Properties predicted by machine learning for possibly hypothetical materials.

Formula	Space group	Functional	Predicted electronic band gap [eV]
Zn3PSe4	P-43m	ML-r2SCAN	0.00